Rough figures, taken from calculations and perturbed at random.

For S incorporated on the As sublattice at the Al0.5Ga0.5As-on-GaAs(001) interface (impurity sheet density 1.56×10¹⁴ cm⁻²), the energy for As-site substitution in the seventh GaAs atomic plane with respect to the main interfacial site expected from approximate r²SCAN is about 0.2 eV.
In approximate r²SCAN, the E(interstitial in Ge interior) − E(main interface site) associated with O as an interstitial at the interface of Ge on Si0.25Ge0.75(001) (1.59×10¹⁴ per cm²) (remark: the alloy is an ordered stand-in) is about 1.82 eV.
The approximate HSE06 functional places the ΔE (interface interstitial minus main interface site) for interstitial Li at the Si/Si0.75Ge0.25(001) interface (impurity sheet density 1.66×10¹⁴ cm⁻²) (remark: the alloy is an ordered stand-in) at 0.02 eV.
Density functional theory with approximate HSE06 puts the energy change on moving the impurity from the main interface site to a substitutional site in the second atomic layer of Ge for the Cu interstitial at the interface between Ge and the Si(001) substrate (impurity sheet density 1.69×10¹⁴ cm⁻²) (remark: another sort of site lies lower) at about -0.2 eV.
Entry for Zn in place of Ge or Si at the interface of Ge on Si(111) (1.95×10¹⁴ per cm²): approximate r²SCAN energy change on moving the impurity from the main interface site to a substitutional site in the second atomic layer of Si = about 0.71 eV.
According to approximate r²SCAN, the ΔE vs. main interface site (As site, 3rd atomic layer of GaAs) for O_As or O_P at the In0.5Ga0.5P/GaAs(001) interface (impurity sheet density 1.56×10¹⁴ cm⁻²) equals 0.50 eV.
According to approximate r²SCAN, the dopant energy on the Ga sublattice deep inside Al0.25Ga0.75N, relative to the primary interface site for Mg in place of Al or Ga at the interface of Al0.25Ga0.75N on GaN(0001) (2.85×10¹⁴ per cm²) equals about 0.11 eV.
Q: What is the approximate r²SCAN substitutional impurity energy on the arsenic site in the second atomic plane of In0.5Al0.5As, referenced to the principal interface site for Se incorporated on the As sublattice at the In0.5Al0.5As-on-In0.5Ga0.5As(001) interface (impurity sheet density 1.44×10¹⁴ cm⁻²)? A: about 0.07 eV.
